# Values estimated by a neural network for known or invented materials (not calculations)

We ran ML-r²SCAN on rhombohedral BiSc<sub>3</sub>Te<sub>2</sub> [R-3m] and found that its heat of formation is -1.2 eV/atom.
We ran ML-r²SCAN on orthorhombic Li<sub>5</sub>PtZn<sub>2</sub> [Pbam] and found that its heat of formation is -0.3 eV/atom.
We ran ML-r²SCAN on monoclinic AuGeIO<sub>5</sub> [Cm] and found that its heat of formation is -0.6 eV/atom.
When tetragonal C<sub>4</sub>Te<sub>17</sub>Y<sub>19</sub> [I4/mcm] is calculated with ML-rev-vdW-DF2, the heat of formation is -1.3 eV/atom.
When rhombohedral Li<sub>7</sub>Mo<sub>17</sub>O<sub>49</sub> [R-3] is calculated with ML-HSE, the heat of formation is -2.0 eV/atom.
We ran ML-r²SCAN on triclinic O<sub>10</sub>Si<sub>2</sub>Sr<sub>2</sub>TiZr [P-1] and found that its heat of formation is -3.4 eV/atom.
When tetragonal Al<sub>3</sub>CuMgSn<sub>4</sub>Y<sub>10</sub> [P-4m2] is calculated with ML-r²SCAN, the heat of formation is -0.6 eV/atom.
When triclinic NPdZr<sub>6</sub> [P-1] is calculated with ML-r²SCAN, the heat of formation is -0.7 eV/atom.